Estimated by a model fitted to DFT

formula & system & theory & migration barrier [eV] \\
\hline
3C-SiC & diffusion of silicon-site tungsten via silicon vacancies, q = -1 & estimated HSE & 4.34 \\